Rough figures, taken from calculations and perturbed at random.

The approximate DFT-r2SCAN number for the E_b (solute–vacancy, positive = attractive) of In migration by the vacancy mechanism in Ir (Fm-3m, fcc, on Ir's site, paired with a vacancy of Ir) is about 0.34 eV.
Evaluating the E_b (solute–vacancy, positive = attractive) for vacancy-assisted diffusion of substitutional vanadium on Ir sites in Ir with approximate DFT-r2SCAN gives -0.16 eV.
We report the approximate DFT-r2SCAN E_b (solute–vacancy, positive = attractive) for vacancy-assisted diffusion of substitutional Pt on Al sites in Al as 0.3 eV.
As for vacancy-assisted diffusion of substitutional Mg on Ag sites in Ag, the E_b (solute–vacancy, positive = attractive) with approximate DFT-r2SCAN comes out at 0.01 eV.
In approximate DFT-r2SCAN, the E_b (solute–vacancy, positive = attractive) associated with vacancy-assisted diffusion of substitutional Au on Mo sites in Mo is 0.67 eV.
Approximate DFT-r2SCAN | Re migration by the vacancy mechanism in Pt (Fm-3m, fcc, on Pt's site, paired with a vacancy of Pt) | E_b (solute–vacancy, positive = attractive) | about 0.1 eV
Going by approximate DFT-r2SCAN, the E_b (solute–vacancy, positive = attractive) for Mo migration by the vacancy mechanism in Au (Fm-3m, fcc, on Au's site, paired with a vacancy of Au) should be about 0.00 eV.
The table lists the approximate DFT-r2SCAN E_b (solute–vacancy, positive = attractive) for vacancy-assisted diffusion of substitutional Al on Ti sites in hcp Ti as 0.00 eV.
As for W migration by the vacancy mechanism in Cu (Fm-3m, fcc, on Cu's site, paired with a vacancy of Cu), the E_b (solute–vacancy, positive = attractive) with approximate DFT-r2SCAN comes out at 0.1 eV.
Based on approximate DFT-r2SCAN, the E_b (solute–vacancy, positive = attractive) for vacancy-assisted diffusion of substitutional Al on Ir sites in Ir is estimated at about -0.12 eV.
The short answer is that the approximate DFT-r2SCAN E_b (solute–vacancy, positive = attractive) for vacancy-assisted diffusion of substitutional Mo on Ta sites in bcc Ta is 0.15 eV.
Modelling vacancy-assisted diffusion of substitutional Mn on Ru sites in Ru with approximate DFT-r2SCAN, one finds that the E_b (solute–vacancy, positive = attractive) is about 0.1 eV.
The table lists the approximate DFT-r2SCAN E_b (solute–vacancy, positive = attractive) for vacancy-assisted diffusion of substitutional W on Pt sites in Pt as about 0.15 eV.
The predicted E_b (solute–vacancy, positive = attractive) for Pt migration by the vacancy mechanism in Ag (Fm-3m, fcc, on Ag's site, paired with a vacancy of Ag), using approximate DFT-r2SCAN, is 0.04 eV.
